| Crystal | Functional | Remark | low-frequency dielectric constant |
|---|---|---|---|
| amorphous Si75Ga25 oxynitride with 18% N | ML-DFT-r2SCAN | a learned potential made the glass | 5.88 |
| Ge₂₄Sb₆Se₂₀Te₅₀ glass | ML-DFT-r2SCAN | a learned potential made the glass | 21.9 |
| Hf₀.₆Al₀.₃₄Ge₀.₀₆O₁.₈₃ glass | ML-DFT-r2SCAN | a learned potential made the glass | 15.0 |
| amorphous Si65Zr26Al9 oxynitride with 6% N | ML-DFT-r2SCAN | a learned potential made the glass | 7.25 |
| Ge₁₇Se₈₀Te₃ glass | ML-DFT-r2SCAN | a learned potential made the glass | 8.4 |
| amorphous La51Al27Ti15Hf7 oxide | ML-DFT-r2SCAN | a learned potential made the glass | 20.1 |
| glassy Ga₂₇Hf₆₁In₁₂ | ML-DFT-r2SCAN | a learned potential made the glass | 17.9 |
| Mg₈Se₉₂ glass | ML-DFT-r2SCAN | a learned potential made the glass | 8.8 |
| amorphous Si49Zr27B24 oxide | ML-DFT-r2SCAN | a learned potential made the glass | 6.73 |
| Al₀.₅₆Si₀.₂₃Ta₀.₁₁Hf₀.₁O₁.₇₇₅ glass | ML-DFT-r2SCAN | a learned potential made the glass | 8.8 |
| amorphous Sb65Mg23Sn12 oxide | ML-DFT-r2SCAN | a learned potential made the glass | 13.5 |
| amorphous Hf49La28B23 oxide | ML-DFT-r2SCAN | a learned potential made the glass | 17.7 |
| Sn₀.₄₅Zn₀.₄₂Ba₀.₁₃O₁.₄₅ glass | ML-DFT-r2SCAN | a learned potential made the glass | 14.1 |
| Zn₀.₅₉Si₀.₁₈Sn₀.₁₇In₀.₀₆O₁.₃₈ glass | ML-DFT-r2SCAN | a learned potential made the glass | 11.8 |
| amorphous Si52P41Al7 oxide | ML-DFT-r2SCAN | a learned potential made the glass | 4.25 |
| amorphous Cu61La23Sc16 oxide | ML-DFT-r2SCAN | a learned potential made the glass | 17.9 |
| amorphous B76Hf12Pd12 oxide | ML-DFT-r2SCAN | a learned potential made the glass | 5.96 |
| Ge₄₁S₄₄Sr₁₅ glass | ML-DFT-r2SCAN | a learned potential made the glass | 18.4 |
| Si₀.₈₈B₀.₁₂OxNy glass (N/(N+O) = 0.29) | ML-DFT-r2SCAN | a learned potential made the glass | 4.80 |
| Al₀.₅₉Zn₀.₃₂Ga₀.₀₉O₁.₃₄ glass | ML-DFT-r2SCAN | a learned potential made the glass | 9.7 |
| W₀.₄₂La₀.₃₂Zr₀.₂₆OxNy glass (N/(N+O) = 0.73) | ML-DFT-r2SCAN | a learned potential made the glass | 24.3 |
| amorphous Si75C25 at 2.389 g/cm³ | ML-DFT-r2SCAN | a learned potential made the glass | 17.4 |
| Hf₀.₉₄Mg₀.₀₄Al₀.₀₂OxNy glass (N/(N+O) = 0.14) | ML-DFT-r2SCAN | a learned potential made the glass | 20.6 |
| a-SnO2-GeO2-In2O3 (molar ratio 59.3:30.8:9.9) | ML-DFT-r2SCAN | a learned potential made the glass | 13.3 |
| Ta₀.₉₆Al₀.₀₄O₂.₄₆ glass | ML-DFT-r2SCAN | a learned potential made the glass | 18.3 |
| amorphous As46S28Se26 | ML-DFT-r2SCAN | a learned potential made the glass | 10.2 |
| B₀.₆Ca₀.₄O₁.₃ glass | ML-DFT-r2SCAN | a learned potential made the glass | 8.1 |
| amorphous SiO2-doped Bi2O3 (24.6 mol% SiO2) | ML-DFT-r2SCAN | a learned potential made the glass | 23.8 |
| Hf₀.₇₆Te₀.₂₄O₂ glass | ML-DFT-r2SCAN | a learned potential made the glass | 18.1 |
| amorphous Ta50Al35Bi15 oxide | ML-DFT-r2SCAN | a learned potential made the glass | 15.4 |
| Si₀.₆₈Nb₀.₃₂OxNy glass (N/(N+O) = 0.56) | ML-DFT-r2SCAN | a learned potential made the glass | 11.8 |
| Si₀.₄₂Ba₀.₂₉La₀.₁₉Mg₀.₁O₁.₅₁₅ glass | ML-DFT-r2SCAN | a learned potential made the glass | 12.2 |